Predictions of a model fitted to DFT for real and hypothetical materials

With ML-r²SCAN+rVV10, we obtain for the TmMg(111)/PtGe2(110) interface a contact potential of -1.61 eV.